CaRh₂Te₃ in P3̄m1 by ML-DFT (r2SCAN) => absorptive part ε_2 of the complex permittivity for 633 nm light 15.5
Sr₂Ni₃RuSi₄ in P4̄m2 by ML-DFT (r2SCAN) => absorptive part ε_2 of the complex permittivity for 633 nm light 15.0
MnAs15Se11 in P-4m2 by ML-r2SCAN+rVV10 => absorptive part ε_2 of the complex permittivity for 633 nm light 8.5
CaBa₂Ag₄Sn₄ in Immm by ML-DFT (r2SCAN) => absorptive part ε_2 of the complex permittivity for 633 nm light 13.1
Ti3SbMn2 in P4/mmm by ML-DFT (r2SCAN) => absorptive part ε_2 of the complex permittivity for 633 nm light 26.3
Ba12SrPd7 in R-3 by ML-DFT (r2SCAN) => absorptive part ε_2 of the complex permittivity for 633 nm light 8.5
AlZn₃Ge₂Rh₆ in Immm by ML-DFT (r2SCAN) => absorptive part ε_2 of the complex permittivity for 633 nm light 18.0
IrPt₂Ge₄ in C2/m by ML-DFT (r2SCAN) => absorptive part ε_2 of the complex permittivity for 633 nm light 20.7
BaGa₂Si₂ in Cmcm by ML-DFT (r2SCAN) => absorptive part ε_2 of the complex permittivity for 633 nm light 22.1
YAgZn₂Al₂ in P3̄m1 by ML-DFT (r2SCAN) => absorptive part ε_2 of the complex permittivity for 633 nm light 19.6
Zr₂Rh₃Ge in R3̄m by ML-DFT (r2SCAN) => absorptive part ε_2 of the complex permittivity for 633 nm light 26.3
Pd₃CuGe₃ in C2/m by ML-DFT (r2SCAN) => absorptive part ε_2 of the complex permittivity for 633 nm light 20.2